Approximate values from a learned model for known or invented materials (not simulated directly).

* Ag1 F4 Ge1 (P21/c): ML-r2SCAN cohesive energy 3.75 eV atom⁻¹
* Ga1 Ni3 Zn2 (Fmm2): ML-r2SCAN cohesive energy 3.51 eV atom⁻¹
* C8H6Br2Cl2ZnN4 (R-3m): ML-r2SCAN+rVV10 cohesive energy 4.64 eV atom⁻¹
* In4 Te5 (P-3m1): ML-r2SCAN+rVV10 cohesive energy 2.96 eV atom⁻¹
* As1 Pt1 (P21/c): ML-r2SCAN cohesive energy 4.70 eV atom⁻¹
* ScRuGe2 (Cmcm): ML-r2SCAN cohesive energy 5.14 eV atom⁻¹
* Cl4 K2 Pb1 (Pbam): ML-r2SCAN cohesive energy 3.25 eV atom⁻¹
* Al3 Cd1 Cu2 P1 S5 (P-4): ML-r2SCAN cohesive energy 4.06 eV atom⁻¹
* Sr5LaMg6 (Immm): ML-r2SCAN cohesive energy 1.94 eV atom⁻¹
* Cu1 V1 Zn6 (P4/mmm): ML-r2SCAN cohesive energy 2.23 eV atom⁻¹
* Re1 Si8 W3 (Cmmm): ML-r2SCAN cohesive energy 6.06 eV atom⁻¹
* Rb2Ca2Mg4Ti2O11 (P-3m1): ML-r2SCAN cohesive energy 5.47 eV atom⁻¹
* Al7 Mg2 (P-31m): ML-r2SCAN cohesive energy 3.11 eV atom⁻¹
* Al5 Cr1 (R-3c): ML-r2SCAN cohesive energy 3.62 eV atom⁻¹
* PtIr2 (Immm): ML-r2SCAN+rVV10 cohesive energy 6.90 eV atom⁻¹
* Ca3 Mg2 Ni7 (R-3m): ML-r2SCAN cohesive energy 3.68 eV atom⁻¹
* C5 Hf3 Ta2 (I-4m2): ML-r2SCAN cohesive energy 7.95 eV atom⁻¹
* Co5 O2 (I4/mmm): ML-r2SCAN+rVV10 cohesive energy 4.79 eV atom⁻¹
* Al1 As3 Bi7 Mn10 Ni14 (P21/c): ML-r2SCAN+rVV10 cohesive energy 3.99 eV atom⁻¹
* Al1 Be3 Ru3 (I4mm): ML-r2SCAN cohesive energy 5.20 eV atom⁻¹
* Bi1 Ge1 In1 K1 S6 Tl1 (P-3): ML-r2SCAN+rVV10 cohesive energy 3.52 eV atom⁻¹
* Ge1 N3 Ta1 (P21/m): ML-r2SCAN+rVV10 cohesive energy 6.00 eV atom⁻¹
* As1 Se1 Ta8 (P42/mmc): ML-r2SCAN cohesive energy 7.19 eV atom⁻¹
* Ge1 N4 W2 (Cmc21): ML-r2SCAN cohesive energy 5.95 eV atom⁻¹